| formula | method | remark | electron barrier [eV] |
|---|---|---|---|
| GaTe monolayer/Pd (111) interface | ML-r2SCAN+rVV10 with HSE06 band edges | this method failed a lab check | 0.97 |
| PdSe2 monolayer/Pb (111) interface | ML-r2SCAN+rVV10 with HSE06 band edges | this method failed a lab check | 0.66 |